Properties predicted by machine learning (not calculations):

YSi2(10-10) [P6/mmm]/SrGa2Te4(010) [Cccm] was studied in ML-r²SCAN+rVV10 with HSE06 band edges (remark: this method failed a lab check), where its electron barrier equals 0.33 eV.
Within ML-r²SCAN+rVV10 with HSE06 band edges, Au(111) [Fm-3m]/ZrS2(0001) [P-3m1] (remark: this method failed a lab check) is found to have an electron barrier of 0.26 eV.